Surrogate-model predictions

Calculations on the La_Al-W_Al complex in corundum (Al2O3) with ML-estimated HSE06 (remark: shallow levels aren't counted) yield a +2/+1 level, VBM-referenced of 3.47 eV. With ML-predicted HSE06, we obtain for the nearest-neighbour configuration of the Ca-on-Ga substitution and substitutional Ta on the Ga site in beta-Ga2O3 [C2/m] (remark: shallow levels aren't counted) a transition level above valence band (+2/+1) of 0.21 eV. With surrogate HSE06, we obtain for a single S atom replacing O paired with Sc on the La sublattice at nearest-neighbour distance in hexagonal La2O3 [P-3m1] (remark: shallow levels aren't counted) a ε(0/-1) − E_V of 5.08 eV. With surrogate HSE06, we obtain for a complex of Zr in place of one Sc atom and a Fe interstitial in cubic Sc2O3 [Ia-3] (remark: shallow levels aren't counted) a ε(+4/+3) − E_V of 1.19 eV. With surrogate HSE06, we obtain for As substituting for Si adjacent to F at an interstitial site in 3C-SiC (remark: shallow levels aren't counted) an energy of the +2/0 transition above the valence band top of 0.36 eV. With surrogate HSE06, we obtain for the nearest-neighbour configuration of interstitial K and an extra H atom between lattice sites in monoclinic HfO2 [P21/c] (remark: shallow levels aren't counted) a +2/0 ionization level above the VBM of 3.74 eV. With ML-predicted HSE06, we obtain for Ni replacing a Si atom next to a Pt atom occupying a Si site in diamond cubic Si [Fd-3m] (remark: shallow levels aren't counted) a +2/+1 level, VBM-referenced of 0.02 eV. Calculations on a complex of a Sn atom occupying a Zn site and a K_i interstitial in wurtzite ZnO with estimated HSE06 (remark: shallow levels aren't counted) yield a +2/+1 ionization level above the VBM of 2.01 eV. With ML-estimated HSE06, we obtain for a nearest-neighbor pair of a chromium atom at an interstitial site and germanium substituting for silicon in α-quartz SiO2 (remark: shallow levels aren't counted) a (0/-1) level measured from the valence band maximum of 7.02 eV. Calculations on the nearest-neighbour configuration of substitutional W on the Al site and B at a site normally held by Al in wurtzite AlN [P63mc] with ML-HSE06 (remark: shallow levels aren't counted) yield a 0/-1 level, VBM-referenced of 4.78 eV.